{"compound": "orthorhombic NbAs (niobium arsenide)", "space_group": "Cmcm, No. 63", "system": "neutral As vacancy, As-rich limit", "method": "ML-r²SCAN", "ΔM_tot [μB]": 0.00}
{"compound": "Hf6Al4CrTe", "space_group": "Pnnn", "method": "ML-r²SCAN", "interband imaginary permittivity ε″ at 1 eV": 34.6}
{"compound": "Si/Ge0.84375Si0.15625, strained to Si0.5Ge0.5 (001)", "method": "ML-HSE06 + SOC", "estimated Eg(Si) [eV]": 0.78}
{"compound": "monoclinic BaPd2F10", "space_group": "Cm, No. 8", "system": "evaluated at temperature T = 300 K", "method": "ML-r²SCAN", "tunnelling contribution as a percentage of thermal conductivity": 20.4}